## La2SiTe (C2/c)
ML-r2SCAN+rVV10 results
electronic density of states N(EF) with SO coupling: 0.131 per eV per atom

## LaHgAu₂Ga₂ intermetallic (P-3m1)
ML-r2SCAN results
electronic density of states N(EF) with SO coupling: 0.475 per eV per atom

## calcium nickel indium germanide (Ca₂Ni₃InGe₄) (Cm)
ML-r2SCAN results
electronic density of states N(EF) with SO coupling: 0.407 per eV per atom

## rubidium americium tin bromide (Rb₅Am₂Sn₃Br₁₈) (P4/mmm)
ML-r2SCAN+rVV10 results
electronic density of states N(EF) with SO coupling: 0.323 per eV per atom

## Co₂SiB₂ (I4/mmm)
ML-r2SCAN results
electronic density of states N(EF) with SO coupling: 0.300 per eV per atom

## LaScSb2 (R-3m)
ML-r2SCAN+rVV10 results
electronic density of states N(EF) with SO coupling: 0.130 per eV per atom

## Ba3AgOs3 (Imm2)
ML-r2SCAN results
electronic density of states N(EF) with SO coupling: 0.575 per eV per atom

## lanthanum nickel germanide (La₄Ni₃Ge) (Pmm2)
ML-r2SCAN results
electronic density of states N(EF) with SO coupling: 0.76 per eV per atom

## W₂IrCd intermetallic (Cmmm)
ML-r2SCAN results
electronic density of states N(EF) with SO coupling: 0.451 per eV per atom

## YInMg₂ intermetallic (P4/nmm)
ML-r2SCAN+rVV10 results
electronic density of states N(EF) with SO coupling: 0.422 per eV per atom

## Ni2NbSe6 (P4/nmm)
ML-r2SCAN+rVV10 results
electronic density of states N(EF) with SO coupling: 0.335 per eV per atom

## Zr₃Sc₄Be₃₉In₅Si₂ (R3m)
ML-r2SCAN results
electronic density of states N(EF) with SO coupling: 0.211 per eV per atom